the Pr4Cu3Sb8(101) surface in #111 was studied in ML-DFT-r2SCAN, where its surface energy equals 0.80 J/m2.
the HfMoN2(102) surface in #62 was studied in ML-DFT-r2SCAN, where its surface energy equals 2.20 J/m2.
Within ML-DFT-r2SCAN, the Mg3MnO4(100) surface in #115 is found to have a surface energy of 1.08 J/m2.
the TaGaSi(310) surface in #43 was studied in ML-DFT-r2SCAN, where its surface energy equals 2.01 J/m2.